* 2L-SbS2: ML-r2SCAN+rVV10 (remark: this method failed a lab check) ideal work of separation 0.318 J m⁻²
* SnSe(010) [Cmcm]/rhombohedral Bi2GeTe4(0001) interface: ML-r2SCAN+rVV10 with HSE06 band edges hole barrier from the film into the substrate 0.69 eV
* Ca5Cu4S7 (P-3m1), Ca_i diffusion, ion charge: 2, path: the easiest: ML-HSE06 on a learned potential's paths migration energy barrier 1.08 eV
* Na3InCr2S6 (Pca2_1): ML-DFT-r2SCAN (remark: without LO-TO splitting) highest-frequency Γ mode without LO–TO splitting 358 cm⁻¹
* Ca2MnWO6 (P21/c): ML-r2SCAN+U hole mass 6.8 mₑ
* Ba2SrMn2B2P4O18 (P-1): ML-r2SCAN+U heat of formation -2.87 eV per atom
* Ta16TiWC10 (R3m): ML-DFT-r2SCAN ρ(300 K) 42.3 micro-ohm cm
* CaRh6As4 (P-6m2), neutral Ca vacancy (V_Ca), Ca-rich conditions: ML-DFT-r2SCAN formation energy 3.19 eV
* bilayer CdPSe3: ML-r2SCAN+rVV10 (remark: this method failed a lab check) ideal work of separation 0.249 J m⁻²
* LaOs2 on top of ZnO(0001): ML-DFT-r2SCAN interfacial energy γ -4.54 J m⁻²
* lanthanum monoarsenide (Cmcm), Te dopant on an As site (Te_As): ML-DFT-HSE06 (remark: further charges may be stable) transition level ε(+/0) measured from the VBM 0.22 eV
* Sr2Rh2O7 (Ima2): ML-DFT-r2SCAN (remark: without LO-TO splitting) highest-frequency Γ mode without LO–TO splitting 670 cm⁻¹